A fitted model's guesses for known or invented materials (not simulated directly):

With ML-r2SCAN+rVV10 with HSE06 band edges, we obtain for Ni3S2 (01-12) on top of SrTiO3 (110) (remark: this method failed a lab check) an electron injection barrier of 0.3 eV.
Calculations on Pd5B2 in contact with AlGaSb2 (001) with ML-r2SCAN yield an interface energy per unit area of 0.0 J m-2.
Calculations on non-crystalline Ge12S64Te24 with ML-r2SCAN+rVV10 (remark: a learned potential made the glass) yield a Young's modulus E of 14 GPa.
With ML-r2SCAN, we obtain for Pt2Sn3 in contact with 6H-SiC (000-1) an interface energy per unit area of 1.3 J m-2.